Estimates from a network trained on simulations

1. Ba2Ga11Ge2Pt6 (P-1), (-111) surface plane: ML-DFT (r2SCAN) work function Φ 3.75 eV
2. Ce-Zn-Al compound CeZn2Al2 (I4/mmm), (110) surface plane: ML-DFT (r2SCAN) work function Φ 3.80 eV
3. Sr-In compound Sr3In4 (Cmmm), (131) surface plane: ML-r2SCAN+rVV10 work function Φ 3.15 eV
4. Dy-Nb-Ga compound DyNb2Ga4 (I4/mmm), (103) surface plane: ML-DFT (r2SCAN) work function Φ 3.82 eV